K₅SnAs₃ (potassium tin arsenide) (P2₁/c) | ML-r²SCAN | electronic dielectric constant: 6.27
ordered Na₁.₅Li₀.₅Mo₃Se₄ (P-1) | ML-r²SCAN | electronic dielectric permittivity εel (r2SCAN meta-GGA): 9.8
GeSi2 (P-3m1) | ML-r²SCAN | electronic dielectric permittivity εel (r2SCAN meta-GGA): 12.6
Pt₂Sc₂O₇ (platinum scandium oxide) (Fd-3m) | ML-r²SCAN | electronic dielectric constant: 6.85
RuS₃O₉ (Cc) | ML-r²SCAN | electronic dielectric constant: 3.44
Al₄Tl₂In₃Br₉F₁₈ (P-1) | ML-HSE | electronic dielectric constant: 3.00
ScAg₆Ge₂BiO₁₀ (C2/c) | ML-HSE | electronic dielectric constant: 4.84
Cr(OH)2 (P-3m1) | ML-r2SCAN and r2SCAN+rVV10 | electronic dielectric constant: 3.87
Na₂ZnGeS₄ (P-1) | ML-r²SCAN | electronic dielectric constant: 4.28
ZnV₂O₆ (zinc vanadium oxide) (C2/m) | ML-HSE | electronic dielectric constant: 4.85
CuAlTe₂ (copper aluminum telluride) (P-4m2) | ML-r2SCAN+rVV10 and PBEsol+U | electronic dielectric constant: 9.5
NiGa₂Se₄ (nickel gallium selenide) (P-3m1) | ML-r²SCAN | electronic dielectric permittivity εel (r2SCAN meta-GGA): 7.86
Ca₂MoO₄ (calcium molybdenum oxide) (Pbca) | ML-HSE | electronic dielectric constant: 4.46
scheelite-type RbReO₄ | ML-r2SCANh | electronic dielectric constant: 2.48
Ba2NI (P-62m) | ML-r²SCAN | electronic dielectric permittivity εel (r2SCAN meta-GGA): 5.27
Al₄GeB₈O₁₉ (P-1) | ML-r²SCAN | electronic dielectric constant: 2.83